| crystal | theory | remark | result |
|---|---|---|---|
| Mo(100)/ML MoSi₂N₄ junction | ML-r2SCAN+rVV10 with HSE06 band edges | this method failed a lab check | Schottky barrier height for electrons -0.05 eV |
| a-ZrO₂–HfAu interface | ML-DFT-r2SCAN | a learned potential made the glass | W_sep (unrelaxed) 3.46 J m-2 |